Machine-learning estimates for known or invented materials (not first-principles results)

When the LaScO3/K0.5Ag0.5Ta0.75Sb0.25O3 interface, strained to NdGaO3 (001) is calculated with an ML model of a dielectric-dependent hybrid+SOC (remark: this method failed a lab check), the CBO (K0.5Ag0.5Ta0.75Sb0.25O3 − LaScO3) is -2.45 eV.
We ran ML-DFT-r2SCAN on a dilute Rh solute in Ru (P63/mmc) and found that its enthalpy of dissolution of the solute from its elemental form is 0.04 eV.